Machine-learning estimates, not calculations

ML-estimated r2SCAN+rVV10 run on cubic Ta(110)/tetragonal Sr4As2O(001) (remark: this method failed a lab check: work of separation) finished: work of separation per unit area = 1.48 J m-2
ML-estimated r2SCAN+rVV10 run on Al3Sc(111)/BeAl2O4(101) (remark: this method failed a lab check: a work of adhesion's change between two substrates) finished: interface separation energy = 1.43 J m-2